# Predictions of a model fitted to DFT for possibly hypothetical materials (not first-principles results)

With ML-r2SCAN+rVV10, we obtain for trigonal Zn5MgTe6 (P31m) an enthalpy of formation of -0.61 eV atom⁻¹. Calculations on Ag2BeGeTe4 (I-4) with an ML model of an optimally tuned hybrid with spin-orbit coupling yield an estimated VBM–CBM gap of 1.01 eV. Calculations on amorphous Si7As24Sb28Se18S23 (at.%) with ML-HSE06 (remark: a learned potential made the glass) yield an estimated electronic band gap ignoring tail states of 1.88 eV. With ML-r²SCAN, we obtain for CuGa3O6 (R32) an enthalpy of formation of -1.66 eV atom⁻¹. With ML-r2SCAN+rVV10, we obtain for bilayer CoTe2 (remark: this method failed a lab check) an ideal work of separation of 0.786 J m⁻². Calculations on P_S in monoclinic GaBePS (C2/c) with ML-r2SCAN with HSE06 band edges (remark: further charges may be stable) yield an acceptor ionization energy (−/0) of 0.45 eV. With ML-r²SCAN, we obtain for orthorhombic La2P2Ru4W2C3 (Cmcm) an estimated VBM–CBM gap of 0.00 eV. With ML-r2SCAN+rVV10, we obtain for amorphous Ti68C25H7 at 2.327 g/cm³ (remark: a learned potential made the glass) a Young's modulus of 164 GPa.